Surrogate-model predictions

With ML-r2SCAN+rVV10, we obtain for P42/mnm CoGa3(111) on Pm-3m TmAu(111) a work of separation W_sep of 2.73 J/m².
Calculations on cubic BaO (100) on an orthorhombic BaCO3 (101) substrate with ML-r2SCAN+rVV10 yield a work of separation W_sep of 0.61 J/m².
Calculations on trigonal PtSe2 (0001) on a cubic Ti3AlN (111) substrate with ML-r2SCAN+rVV10 yield a work of separation W_sep of 2.06 J/m².
With ML-r2SCAN+rVV10, we obtain for P63/mmc Dy(10-10) on Cmcm HfSi2(021) a work of separation W_sep of 2.99 J/m².